These calculated values have been blurred a little, so none is exact

According to approximate HSE06, a nearest-neighbor pair of interstitial Cu and a Lu atom occupying a Hf site in monoclinic HfO2 has a transition level above valence band (0/-2) of 5.37 eV.
At the approximate HSE06 level, N on O's site next to Nb on Zr's site in monoclinic ZrO2 in P21/c shows a transition level for 0/-1 relative to the VBM of 4.01 eV.
According to approximate HSE06, the N_O-P_Si complex in α-quartz SiO2 has a +1/0 thermodynamic level (from VBM) of 1.86 eV.